Machine-learning estimates, not calculations

Fm-3m BaS(100) on R-3m BaGeF6(10-10)
functional: ML-r²SCAN+rVV10
work of separation: 0.32 J/m²

Nb(110) [Im-3m] on top of ScVO4(101) [I4_1/amd]
functional: ML-r²SCAN+rVV10
remark: this method failed a lab check: work of separation
work of separation: 2.37 J/m²

VB(010) [Cmcm] on top of CsPbCl3(110) [Pm-3m]
functional: ML-r²SCAN+rVV10
remark: this method failed a lab check: work of separation
work of separation: 1.38 J/m²

Pm-3m ScPt(110) on I-42d ZnSnP2(110)
functional: ML-r²SCAN+rVV10
remark: this method failed a lab check: work of separation
work of separation: 2.07 J/m²